ML-r2SCAN+U and HSE06 predicts that trigonal MgMn7O27P6Ru (P-31c) has a strongest infrared line's intensity of 6430 km/mol.

ML-r2SCAN+rVV10 and r2SCAN predicts that orthorhombic BeCd3Te4 (Pmn2_1) has a strongest infrared line's intensity of 371 km/mol.

ML-r²SCAN gives rhombohedral Ag2GeO6U (R3) a strongest infrared line's intensity of 2931 km/mol.

ML-r²SCAN gives monoclinic AsCdPSn (P2_1/c) a strongest infrared line's intensity of 208 km/mol.

ML-r²SCAN predicts that La2V9Sb6P3O48 (P-3m1) has a strongest infrared line's intensity of 12773 km/mol.

ML-r2SCAN and HSE06 predicts that orthorhombic AuS3SrY (Cmcm) has a strongest infrared line's intensity of 734 km/mol.

ML-r²SCAN predicts that Pr2HfS5 (Pnma) has a strongest infrared line's intensity of 759 km/mol.

ML-r²SCAN predicts that orthorhombic Dy3O9SbTl2 (Pnma) has a strongest infrared line's intensity of 1464 km/mol.

ML-r²SCAN predicts that orthorhombic C2MgN2 (Cmce) has a strongest infrared line's intensity of 774 km/mol.

ML-r²SCAN gives Mn2SiTe3 (Cc) a strongest infrared line's intensity of 214 km/mol.

ML-r²SCAN predicts that monoclinic Ag2MgSe3SiTe (Cm) has a strongest infrared line's intensity of 513 km/mol.

ML-r2SCAN+U+rVV10 and HSE06 predicts that TiSn2F6 (P-1) has a strongest infrared line's intensity of 869 km/mol.